Machine-learning estimates, not calculations

[ML-estimated r2SCAN+rVV10] P63/mmc Tc(0001) on P4132 Nb3Al2C(100): work of separation = 4.47 J/m²
[ML-estimated r2SCAN+rVV10] orthorhombic Ni2Si(001) grown on tetragonal Hf3Ge2(110): work of separation = 4.69 J/m²
[ML-estimated r2SCAN+rVV10] cubic RbH(100) grown on orthorhombic SrN6(001): work of separation = 0.39 J/m²
[ML-estimated r2SCAN+rVV10] cubic Laves phase HfMo2(110) grown on pyrochlore Bi2Ru2O7(110): work of separation = 4.97 J/m²
[ML-estimated r2SCAN+rVV10] orthorhombic CuSe2(010) grown on face-centered cubic Au(111): work of separation = 1.04 J/m²
[ML-estimated r2SCAN+rVV10] face-centered cubic Ac(111) grown on rhombohedral Ga2O3(0001) (remark: this method failed a lab check: work of separation): work of separation = 2.34 J/m²
[ML-estimated r2SCAN+rVV10] Mn5Si3-type Y5Si3(0001) grown on tetragonal FeNi(101): work of separation = 3.1 J/m²
[ML-estimated r2SCAN+rVV10] A15 W(100) grown on cubic TiC(100): work of separation = 4.2 J/m²
[ML-estimated r2SCAN+rVV10] P6/mmm FeSn(20-21) on P6/mmm TaB2(10-11): work of separation = 2.39 J/m²
[ML-estimated r2SCAN+rVV10] rhombohedral Ba2PCl(0001) grown on trigonal MgCl2(0001): work of separation = 0.16 J/m²
[ML-estimated r2SCAN+rVV10] orthorhombic TaNi3(001) grown on β-Co(111): work of separation = 4.63 J/m²
[ML-estimated r2SCAN+rVV10] full-Heusler Co2FeAl(100) grown on 1:2 ordered perovskite Ba3MgNb2O9(01-11) (remark: this method failed a lab check: work of separation): work of separation = 3.2 J/m²
[ML-estimated r2SCAN+rVV10] tetragonal Nb3Si2(110) grown on cubic V3Sb(110): work of separation = 5.66 J/m²
[ML-estimated r2SCAN+rVV10] TaN-ended TaN(10−11) (tungsten carbide type)/In(101) interface (remark: this method has passed no lab check, and failed one on pairs that react): work of separation = 2.08 J/m²
[ML-estimated r2SCAN+rVV10] cubic RhSi(110) grown on orthorhombic ScGe2(010): work of separation = 2.51 J/m²
[ML-estimated r2SCAN+rVV10] trirutile ZnSb2O6(100) grown on orthorhombic BaCl2(100): work of separation = 0.82 J/m²
[ML-estimated r2SCAN+rVV10] orthorhombic Ta5B6(010) grown on t-ZrO2(001) (remark: this method failed a lab check: work of separation): work of separation = 1.72 J/m²
[ML-estimated r2SCAN+rVV10] orthorhombic WP2(010) grown on orthorhombic TiGe2(111): work of separation = 1.92 J/m²
[ML-estimated r2SCAN+rVV10] Fm-3m Li2S(110) on F-43m AlP(110): work of separation = 1.53 J/m²
[ML-estimated r2SCAN+rVV10] α-Li2O(111) grown on orthorhombic PtF4(100): work of separation = 1.37 J/m²
[ML-estimated r2SCAN+rVV10] I4/mcm Co2B(211) on Pm-3m HoHg(100): work of separation = 3.71 J/m²
[ML-estimated r2SCAN+rVV10] monoclinic In2Ge2O7(110) grown on orthorhombic Si2CN4(100): work of separation = 1.94 J/m²
[ML-estimated r2SCAN+rVV10] body-centered cubic V(111) grown on cubic PbS(100) (remark: this method failed a lab check: work of separation): work of separation = 2.9 J/m²
[ML-estimated r2SCAN+rVV10] cubic SrPd2(111) grown on face-centered cubic Rh(100): work of separation = 2.73 J/m²